Formula  Space group  Case  Theory  Result
Si3As3Ir  P21  -  ML-r²SCAN  mh* 0.5 m_0
Rb6Si2Se7  C2/c  -  ML-r²SCAN+rVV10  mh* 7 m_0
Rb2NpTaO6  Fm-3m  -  ML-r²SCAN  mh* 4 m_0
BaClI  R32  -  ML-r²SCAN+rVV10  mh* 2.2 m_0
Mg14ZnMo2N14  I-42m  -  ML-r²SCAN  mh* 4 m_0
MgZn2Se2S  Cmc21  -  ML-r²SCAN+rVV10  mh* 1.1 m_0
Cs4KRb7B4P8  Cc  -  ML-r²SCAN+rVV10  mh* 7 m_0
NaGa(TeO4)2  P-3  -  ML-r²SCAN  mh* 4 m_0
BaGe3Sb2O7  Pca2_1  -  ML-r²SCAN+rVV10  mh* 1.7 m_0
Mg3TeO2  Cmcm  carriers: holes  ML-HSE06 with spin-orbit coupling where it matters, averaged at 300 K, over all directions  average hole effective mass (HSE06) 0.6 m_0
Hg9(AsO4)4  C222_1  -  ML-r²SCAN  mh* 1.6 m_0
Mg4Sc4Ti4AlGa3O24  Pmma  -  ML-r²SCAN  mh* 4 m_0
SnB5O7F3  Cmc2_1  -  ML-r²SCAN  mh* 3.0 m_0
Y6H8O3Cl4  P3m1  -  ML-r²SCAN+rVV10, averaged at 300 K  ⟨mh*⟩ 1.0 m_0
Cs3Mg3Tc2H15  R-3  -  ML-r²SCAN  mh* 14 m_0
Ca2MgAlCuF12  P2_1  -  ML-r²SCAN  mh* 28 m_0
CaZnNiF6  P-31c  -  ML-r²SCAN+U  mh* 25 m_0
Sr2LaInTe4  P2/m  -  ML-r²SCAN+rVV10  mh* 0.4 m_0
Se25H20N2O8  P1  -  ML-r²SCAN+rVV10  mh* 6 m_0
Pb3NdAlTi3O12  P1  -  ML-r²SCAN  mh* 1.0 m_0
Ho2NiAl4O10  Pnma  -  ML-r²SCAN+U  mh* 9 m_0
Li2ZrMoPbCl11  P-1  -  ML-r²SCAN+U+rVV10  mh* 5 m_0
CsNd2LuNb2O10  P4/n  -  ML-r²SCAN  mh* 4 m_0
K2La4Zr3TlF29  R3  -  ML-r²SCAN  mh* 28 m_0